Learned estimates of DFT results:

[ML-r²SCAN+rVV10] trigonal TlSr₂Rb₃Cs₄I₁₂ (P3̄m1): mean electron effective mass = 0.77 m_e
[ML-r²SCAN+rVV10] orthorhombic InYSr₂Se₅ (Cmc2₁): mean electron effective mass = 0.275 m_e
[ML-r2SCAN] rhombohedral AmK₂IO₆ (R3̄): mean electron effective mass = 3.3 m_e
[ML-r2SCAN] monoclinic BaSnO₄H₂ (Cc): mean electron effective mass = 0.43 m_e
[ML-r²SCAN+U] monoclinic VSrSiO₅ (C2/c): mean electron effective mass = 1.80 m_e
[ML-r2SCAN] C17H17N3O (Pm): mean electron effective mass = 5.7 m_e
[ML-r2SCAN] rhombohedral VCr₂AlSe₆ (R3): mean electron effective mass = 2.22 m_e
[ML-r²SCAN+rVV10] KMg2ScS4 (P-3m1): mean electron effective mass = 0.86 m_e
[ML-r²SCAN+U] rhombohedral RhVCa₂O₆ (R3m): mean electron effective mass = 1.58 m_e
[ML-r2SCAN] YTa3O6 (C2): mean electron effective mass = 1.72 m_e
[ML-r²SCAN+U] Co2TcO4(OH)3 (P-3): mean electron effective mass = 6.5 m_e
[ML-r²SCAN+rVV10] orthorhombic Sn₆MgCaBr₁₆ (Fmm2): mean electron effective mass = 0.59 m_e
[ML-r2SCAN] monoclinic SrBaPH (C2/m): mean electron effective mass = 0.66 m_e
[ML-r2SCAN] cubic ScLiK₂F₆ (Fm3̄m): mean electron effective mass = 16.6 m_e
[ML-r2SCAN] orthorhombic Hf₂MgO₅ (Cmcm): mean electron effective mass = 0.65 m_e
[ML-r²SCAN+rVV10] trigonal Sn₂KCsSb₂ (P3m1): mean electron effective mass = 0.230 m_e
[ML-r²SCAN+rVV10] monoclinic LaSb₃Te₆ (P2₁/m): mean electron effective mass = 0.45 m_e
[ML-r2SCAN] monoclinic GaInRa₂H₁₀ (P2₁): mean electron effective mass = 0.65 m_e
[ML-r2SCAN] ZnS2O6F2 (I222): mean electron effective mass = 0.60 m_e
[ML-r2SCAN] CdAsS3 (C2/m): mean electron effective mass = 0.33 m_e
[ML-r²SCAN+rVV10] monoclinic Zn₂CaRb₂S₄ (C2/m): mean electron effective mass = 0.34 m_e
[ML-r²SCAN+U] monoclinic UCs₂Cl₅F (Cm): mean electron effective mass = 22.1 m_e
[ML-r²SCAN+rVV10] cubic AlIn₅Cl₈ (F4̄3m): mean electron effective mass = 1.16 m_e
[ML-r²SCAN+U] rhombohedral Zn₂FeSi₃P₆O₂₄ (R3): mean electron effective mass = 19.3 m_e